These calculated values have been blurred a little, so none is exact

With approximate HSE06, we obtain for the nearest-neighbour pair of Cl at a site normally held by O and the O_i defect in monoclinic ZrO2 in P21/c a ε(-1/-2) − E_V of 5.15 eV.

Calculations on a complex of silicon at a hafnium site and a hafnium vacancy in monoclinic HfO2 with approximate HSE06 (remark: Si_Hf–v_Hf(-4) may not be converged; Si_Hf–v_Hf can rearrange into a lower defect) yield a transition level above valence band (-3/-4) of 1.81 eV.

Calculations on a nearest-neighbor pair of substitutional C on the N sublattice and B replacing a N atom in bulk hexagonal BN with approximate HSE06 (remark: B_N–C_N(+3) may not be converged) yield a transition level above valence band (+3/+1) of 0 eV.

Calculations on mobile interstitial H [+1] in crystalline InGaZnO4, with Ga and Zn ordered in rows with approximate HSE06 yield a kinetic barrier to long-range diffusion (along [0 1 0]) of 0.23 eV.

With approximate HSE06, we obtain for F in place of one O atom paired with substitutional N on the O sublattice in theta-Al2O3 a transition level above valence band (0/-2) of 6.78 eV.

With approximate HSE06, we obtain for the first-neighbour pair formed by a vacancy left by a missing As atom and Si on the Ga sublattice in zinc-blende GaAs in F-43m (remark: Si_Ga–v_As can rearrange into a lower defect; v_As can rearrange into a lower defect) an equilibrium binding energy at mid-gap of 0.21 eV.

Calculations on the Ti-on-Mo substitution immediately neighbouring a single F atom replacing S in molybdenite (MoS2) in P63/mmc with approximate HSE06 yield a binding energy in the neutral charge state of 0.98 eV.

With approximate HSE06, we obtain for Sr on La's site next to a vacancy of La in rhombohedral LaAlO3 (remark: Sr_La–v_La(-2) has rearranged away from the named sites; the host may rearrange around Sr_La–v_La(-2)) a binding energy (positive if they attract) (Sr_La(-1) + v_La(-1) → Sr_La–v_La(-2)) of -0.06 eV.

Calculations on a complex of an Al_Si substitution and an extra, interstitial Cr atom in silicon with approximate HSE06 yield a binding energy (positive if they attract) (Al_Si(-1) + Cr_i(+1) → Al_Si–Cr_i(0)) of 0.79 eV.

With approximate HSE06, we obtain for C on the O site paired with an extra, interstitial Li atom in quartz (SiO2) in P3221 (remark: the host may rearrange around C_O–Li_i(+3); C_O–Li_i(+3) may not be converged) a binding energy (Fermi level at the valence band's top) of -1.91 eV.

Calculations on Be on Ga moving with a neighbouring V_Ga carrying total charge -4 in zinc-blende GaP with approximate r2SCAN (remark: The guest and the vacancy have formal charges of one sign, so they may repel, and be kept together only by the definition) yield a long-range migration barrier (in all three dimensions) of 2.65 eV.

Calculations on N on the S site beside Mo in place of one W atom in 2H-WS2 in P63/mmc with approximate HSE06 yield a binding energy (positive if they attract) (Mo_W(0) + N_S(0) → Mo_W–N_S(0)) of -0.07 eV.

Calculations on Mg on Ga's site next to Si on Ga's site in β-Ga2O3 with approximate HSE06 yield a neutral-state association energy of 3.93 eV.

Calculations on substitutional Ca on the Sn sublattice in rutile SnO2 with approximate HSE06 yield a location of ε(+1/0) above the valence band edge of -0.09 eV.

Calculations on S atom at an interstitial site, q = +2 in HfSiO4 (zircon-type) with approximate r2SCAN yield a diffusion barrier (along [0 0 1]) of 1.58 eV.

With approximate HSE06, we obtain for an extra, interstitial F atom in CaF2 in Fm-3m (remark: the host may rearrange around F_i(+1)) a transition level above valence band (+1/0) of 1.03 eV.